# ML estimates for materials that may not exist (not calculations)

crystal; symmetry; case; functional; remark; transition level above valence band (+1/0) [eV]
InS; Pnnm, #58; iodine incorporated on the sulfur sublattice; ML-hybrid DFT (HSE06); further charges may be stable; 2.11